Surrogate-model predictions

With estimated r2SCAN+rVV10, we obtain for HfMo2(110) [Fd-3m]/In4Te3(010) [Pnnm] (remark: this method failed a lab check: work of separation) an ideal work of separation of 1.96 J m-2.
Calculations on CuS2(100) [Pa-3]/Y2BiO2(001) [I4/mmm] with estimated r2SCAN+rVV10 yield an ideal work of separation of 2.99 J m-2.
With estimated r2SCAN+rVV10, we obtain for Zr3Te(100) [I-4]/YB2(11-20) [P6/mmm] an ideal work of separation of 3.19 J m-2.
Calculations on I4/mcm W5Si3(100) on Cmcm ZrSi(001) with estimated r2SCAN+rVV10 yield an ideal work of separation of 2.49 J m-2.
With estimated r2SCAN+rVV10, we obtain for HfSi(001) [Pnma]/TmIn3(100) [Pm-3m] an ideal work of separation of 2.15 J m-2.
With estimated r2SCAN+rVV10, we obtain for CuGaTe2(110) [I-42d]/Cu3TaTe4(110) [P-43m] an ideal work of separation of 0.57 J m-2.
Calculations on Bi(0001) [R-3m]/Bi2O2Te(101) [I4/mmm] with estimated r2SCAN+rVV10 (remark: this method failed a lab check: work of separation) yield an ideal work of separation of 0.35 J m-2.
Calculations on P63/mmc Hf(0001) on Pm-3m HoHg(111) with estimated r2SCAN+rVV10 yield an ideal work of separation of 2.81 J m-2.
With estimated r2SCAN+rVV10, we obtain for Al(111) [Fm-3m]/Hf3Al3C5(0001) [P63/mmc] an ideal work of separation of 2.25 J m-2.
With estimated r2SCAN+rVV10, we obtain for Ni2In3(0001) [P-3m1]/ZrSe3(001) [P21/m] (remark: this method failed a lab check: work of separation) an ideal work of separation of 0.78 J m-2.
Calculations on NbSi2(10-10) [P6222]/Co2MnSi(110) [Fm-3m] with estimated r2SCAN+rVV10 yield an ideal work of separation of 3.6 J m-2.
With estimated r2SCAN+rVV10, we obtain for Fd-3m LaRh2(111) on Pa-3 SrN2O6(111) (remark: this method failed a lab check: work of separation) an ideal work of separation of 0.97 J m-2.
Calculations on P63/mmc Ti3SiC2(0001) on 4H SiC(0001)B with estimated r2SCAN+rVV10 (remark: this method failed a lab check: work of separation) yield an ideal work of separation of 6.28 J m-2.
With estimated r2SCAN+rVV10, we obtain for PtSe2(0001) [P-3m1]/MgAl2C2(0001) [P-3m1] (remark: this method failed a lab check: work of separation) an ideal work of separation of 0.73 J m-2.
Calculations on AlGa3N4(010) [Cm] [wurtzite (11-20)]/GdTaO4(001) [P2/c] with estimated r2SCAN+rVV10 yield an ideal work of separation of 2.51 J m-2.
With estimated r2SCAN+rVV10, we obtain for Re(0001) on B-ended TiB2(0001) (aluminium diboride structure) (remark: this method has passed no lab check, and failed one on pairs that react) an ideal work of separation of 5.52 J m-2.
Calculations on SrTiO3(100) [Pm-3m]/Li3Sb(110) [Fm-3m] with estimated r2SCAN+rVV10 yield an ideal work of separation of 1.37 J m-2.
With estimated r2SCAN+rVV10, we obtain for Pnma PtGe(001) on P63/mmc MnAs(10-10) an ideal work of separation of 2.12 J m-2.
Calculations on Pm-3m YbHg(111) on R-3c Fe2O3(0001) with estimated r2SCAN+rVV10 (remark: this method failed a lab check: work of separation) yield an ideal work of separation of 3.17 J m-2.
With estimated r2SCAN+rVV10, we obtain for CoAl(110) on Nb2C(01−12) (anti-CdI2 structure) (remark: this method has passed no lab check, and failed one on pairs that react) an ideal work of separation of 3.33 J m-2.
With estimated r2SCAN+rVV10, we obtain for Fm-3m Ag(100) on I4/mcm CuAl2(101) an ideal work of separation of 2.21 J m-2.
With estimated r2SCAN+rVV10, we obtain for Fm-3m VN(100) on I4/mmm Pt2Si(112) an ideal work of separation of 1.61 J m-2.
Calculations on Im-3m W(100) on Pm-3m Ca3SnO(100) with estimated r2SCAN+rVV10 (remark: this method failed a lab check: work of separation) yield an ideal work of separation of 1.45 J m-2.
With estimated r2SCAN+rVV10, we obtain for Cr3C(011) [Pnma]/Ca3BN3(110) [P4/mmm] (remark: this method failed a lab check: work of separation) an ideal work of separation of 3.18 J m-2.